Predictions of a model fitted to DFT for known or invented materials

K₂ZnF₄ (potassium tetrafluorozincate) [P4₁22, tetragonal] | ML-DFT (r2SCAN) | bulk modulus: 50 GPa
amorphous aluminum lanthanum oxide (La/(Al+La) = 0.21) | ML-r2SCAN+rVV10 (remark: a learned potential made the glass) | formation energy: -3.4 eV/atom
C₂MgSiS₄ [Pmn2₁, orthorhombic], magnesium-site zinc | ML-hybrid DFT (HSE06) (remark: further charges may be stable) | transition level above valence band (0/-1): 2.9 eV
BaZrF6 [R-3] | ML-r2SCAN+rVV10 | formation energy: -3.9 eV/atom
Rh(111) on CaSnO3(001) (orthorhombic perovskite structure) | ML-r2SCAN+rVV10 with HSE06 band edges | electron barrier: 1.1 eV
a-Hf-Al-O-N (cation ratio Hf:Al = 82:18, N/(N+O) = 0.05) | ML-r2SCAN+rVV10 (remark: a learned potential made the glass) | formation energy: -3.5 eV/atom
ScPtSi₂ [Cmcm, orthorhombic] | ML-r2SCAN, from the Fermi surface | mean plasma frequency: 4.3 eV
Nd₃Ga₂B₂P₃Rh₉ [I4/mmm, tetragonal] | ML-DFT (r2SCAN) | formation energy: -1.0 eV/atom